Estimates for ideal, clean interfaces

I-43m Pd16S7(110) on Pnma Rb2ZnCl4(010); estimated r²SCAN+rVV10 (remark: this method failed a lab check: work of separation); work of separation (WoS): 0.61 J/m^2
cubic ScPd₃(110) with an orthorhombic Nb₃B₄(001) overlayer; estimated r²SCAN+rVV10; work of separation (WoS): 4.04 J/m^2
tetragonal CuInSe₂(110) with a cubic FeCo(110) overlayer; estimated r²SCAN+rVV10 (remark: this method failed a lab check: work of separation); work of separation (WoS): 1.88 J/m^2
Fm-3m Au(111) on Pnma Cr3C(010); estimated r²SCAN+rVV10; work of separation (WoS): 4.14 J/m^2
tetragonal Cs₂HgO₂(101) with a trigonal CaMg₂As₂(0001) overlayer; estimated r²SCAN+rVV10; work of separation (WoS): 0.8 J/m^2
rhombohedral Al₄C₃(0001) with a hexagonal SrAg₅(101̄0) overlayer; estimated r²SCAN+rVV10 (remark: this method failed a lab check: work of separation); work of separation (WoS): 1.03 J/m^2
rhombohedral RbErO₂(101̄4) with a tetragonal HfO₂(100) overlayer; estimated r²SCAN+rVV10; work of separation (WoS): 1.64 J/m^2
Zr(0001) on a Sr₂TiO₄(001) substrate; estimated r²SCAN+rVV10 (remark: this method failed a lab check: a work of adhesion's change between two substrates); interfacial cleavage energy: 1.86 J/m^2
perovskite Ti₃AlC(100) with a B₂₇-TiB(101) overlayer; estimated r²SCAN+rVV10; work of separation (WoS): 4.39 J/m^2
hexagonal CdS(101̄0) with a C40 NbGe₂(101̄1) overlayer; estimated r²SCAN+rVV10 (remark: this method failed a lab check: work of separation); work of separation (WoS): 0.91 J/m^2
cubic LiBr(100) with a tetragonal W₂B(101) overlayer; estimated r²SCAN+rVV10 (remark: this method failed a lab check: work of separation); work of separation (WoS): 0.57 J/m^2
rhombohedral B(011̄2) with a L12 Ni₃Si(100) overlayer; estimated r²SCAN+rVV10 (remark: this method failed a lab check: work of separation); work of separation (WoS): 4.6 J/m^2
fluorite CaF₂(110) with a tetragonal MoSi₂(101) overlayer; estimated r²SCAN+rVV10 (remark: this method failed a lab check: work of separation); work of separation (WoS): 0.53 J/m^2
Pa-3 PdAs2(100) on Fm-3m TiC(100); estimated r²SCAN+rVV10; work of separation (WoS): 1.77 J/m^2
cubic ZnS(110) with a rhombohedral KNdTe₂(101̄4) overlayer; estimated r²SCAN+rVV10; work of separation (WoS): 0.36 J/m^2
Al(111) on a CaZrO₃(001) substrate; estimated r²SCAN+rVV10 (remark: this method failed a lab check: a work of adhesion's change between two substrates); interfacial cleavage energy: 1.16 J/m^2